# Learned estimates of DFT results for possibly hypothetical materials

| crystal | space group | functional | result |
|---|---|---|---|
| Mn2Sn3O8 | P-1 | ML-r2SCAN+U | ratio of bulk to shear moduli (K/G) 2.81 |
| tetragonal Li2Sr3Sn5 | P4/mbm, tetragonal | ML-r2SCAN | RMS Fermi velocity 5.59 ×10⁵ m/s |
| monoclinic Ag2ZnSiSe2Te2 | C2, monoclinic | ML-r2SCAN | wavenumber of the highest-lying longitudinal polar phonon 407 cm^-1 |
| Cs3GeF7 | P4/mbm | ML-HSE06 | reflectance R (hν < E_g) 0.0352 |